Machine-learning estimates, not calculations

MgCu2-type HfMo$_2$ (111) on cubic Cs$_2$GeF$_6$ (111) was studied in ML-predicted r2SCAN+rVV10 (remark: this method failed a lab check: work of separation), where its work of separation equals 0.9 J/m².

cubic LaH$_2$ (111) on cubic Laves phase YRh$_2$ (111) was studied in ML-predicted r2SCAN+rVV10, where its work of separation equals 2.2 J/m².

monoclinic Nb$_2$O$_5$ (100) on tetragonal SrCu$_2$O$_2$ (100) was studied in ML-predicted r2SCAN+rVV10, where its work of separation equals 1.5 J/m².

Within ML-predicted r2SCAN+rVV10, tetragonal TaAs (101) on hexagonal Ta$_4$AlC$_3$ (0001) is found to have a work of separation of 3.8 J/m².

Within ML-predicted r2SCAN+rVV10, full-Heusler Co$_2$FeAl (111) on cubic ZnS (110) (remark: this method failed a lab check: work of separation) is found to have a work of separation of 1.8 J/m².

ZrN (001) covered by Re (0001) was studied in ML-predicted r2SCAN+rVV10 (remark: this method has passed no lab check, and failed one on pairs that react), where its work of separation equals 3.1 J/m².

Fm-3m LaSe(100) on Fm-3m ScSe(100) was studied in ML-predicted r2SCAN+rVV10, where its work of separation equals 0.6 J/m².

P63/mmc Pt2B(10-10) on P63/mmc MgMoN2(10-10) was studied in ML-predicted r2SCAN+rVV10 (remark: this method failed a lab check: work of separation), where its work of separation equals 2.5 J/m².